Estimated by a model fitted to DFT

Compound; Functional; Remark; W_sep [J/m^2]
CuAl(10-1)/PaIr₃(100) interface; ML-r2SCAN+rVV10; -; 5.14
ThTe(110)/CaNb₂O₆(100) interface; ML-r2SCAN+rVV10; this method failed a lab check: work of separation; 1.36
NiSb(10-10)/CdF₂(111) interface; ML-r2SCAN+rVV10; this method failed a lab check: work of separation; 0.32
YPt₂(100)/Ir(100) interface; ML-r2SCAN+rVV10; -; 4.51
P63/mmc ZrNi3(0001) on Pnma PbBr2(001); ML-r2SCAN+rVV10; this method failed a lab check: work of separation; 1.34
NbPd₃(001)/RbCaF₃(100) interface; ML-r2SCAN+rVV10; this method failed a lab check: work of separation; 1.02
tetragonal GeO₂(100)/CaHCl(001) interface; ML-r2SCAN+rVV10; -; 0.28
HfH₂(101)/WSe₂(0001) interface; ML-r2SCAN+rVV10; this method failed a lab check: work of separation; 1.14
P63/mmc Zr(0001) on Fm-3m VH2(111); ML-r2SCAN+rVV10; -; 3.21
NiS(11-20)/Ni(110) interface; ML-r2SCAN+rVV10; -; 3.03
NbGa₃(112)/Rb₂Te(111) interface; ML-r2SCAN+rVV10; this method failed a lab check: work of separation; 0.44
SrPd₅(10-10)/ZrN(100) interface; ML-r2SCAN+rVV10; -; 3.02
SrTl(110)/Ge(111) interface; ML-r2SCAN+rVV10; this method failed a lab check: work of separation; 1.74
SnO(001)/BaCO₃(101) interface; ML-r2SCAN+rVV10; -; 0.25
TiAl(101)/BiNbO₄(100) interface; ML-r2SCAN+rVV10; this method failed a lab check: work of separation; 2.63
Zn(0001)/Ta₂C(0001) (anti-CdI2 structure) interface; ML-r2SCAN+rVV10; this method has passed no lab check, and failed one on pairs that react; 3.4
P4/mmm TaRu(110) on P63/mmc Cr2AlC(0001); ML-r2SCAN+rVV10; -; 5.38
P63/mmc Ta4AlC3(0001) on Fd-3m ZrMo2(110); ML-r2SCAN+rVV10; -; 4.5
ScAlN₂(100) [wurtzite (11-20)]/FeSe₂(010) interface; ML-r2SCAN+rVV10; -; 0.74
LaGa₂(0001)/NiGe(001) interface; ML-r2SCAN+rVV10; -; 2.51
In(110)/WC(10-10) interface; ML-r2SCAN+rVV10; -; 1.87
Co₂B(101)/LaTe(100) interface; ML-r2SCAN+rVV10; -; 2.23
Cmce CoGe2(111) on Fm-3m Fe3Al(110); ML-r2SCAN+rVV10; -; 3.11
Pd₇Se₄(100)/ZnGa₂S₄(100) interface; ML-r2SCAN+rVV10; this method failed a lab check: work of separation; 1.23
HoTe(100)/Cu₂ZnGeTe₄(100) interface; ML-r2SCAN+rVV10; this method failed a lab check: work of separation; 0.84
PrCd(110)/Nb₃Au(100) interface; ML-r2SCAN+rVV10; -; 2.76
KZnF₃(110)/K₂Te(110) interface; ML-r2SCAN+rVV10; -; 0.74
P63mc AlN(11-20) on C2/c Nb2O5(100); ML-r2SCAN+rVV10; -; 2.5
MgCN₂(01-12)/MgF₂(100) interface; ML-r2SCAN+rVV10; -; 0.53
OsSi(110)/Li₂AgSb(110) interface; ML-r2SCAN+rVV10; -; 1.94
Ru(10-11)/TaSe₃(001) interface; ML-r2SCAN+rVV10; -; 2.39
MnAs(10-10)/CuInSe₂(103) interface; ML-r2SCAN+rVV10; this method failed a lab check: work of separation; 1.08